Estimated by a model fitted to DFT

At the ML-estimated r2SCAN+rVV10 level, Y (0001)/Hf-terminated SrHfO3 (010) (orthorhombic perovskite type) (remark: this method failed a lab check: a work of adhesion's change between two substrates) shows a separation work of 2 J/m².
At the ML-estimated r2SCAN+rVV10 level, Ruddlesden-Popper Ba2ZrS4 (001)/cubic SrF2 (111) shows an ideal work of separation (W_sep) of 0.4 J/m².
According to ML-estimated r2SCAN+rVV10, I4/mcm TiSb2(112) on P63/mmc MoS2(0001) (remark: this method failed a lab check: work of separation) has an ideal work of separation (W_sep) of 0.5 J/m².
At the ML-estimated r2SCAN+rVV10 level, tetragonal KN3 (100)/rhombohedral NaHoS2 (0001) shows an ideal work of separation (W_sep) of 0.3 J/m².